Estimates, from a fitted model

Each compound, then its ML-estimated incompressibility [GPa]
SFRO, 170
LaCdRh, 76
Ho$_{3}$B$_{3}$TeO$_{11}$, 140
Zr$_{3}$Rh, 110
DyPSe4, 36
ZrSeSb, 90
Mg$_{0.43}$Fe$_{0.57}$O, 150
Cd$_{0.15}$Mg$_{2.85}$Sb$_{1.4925}$Bi$_{0.4975}$Te$_{0.01}$, 42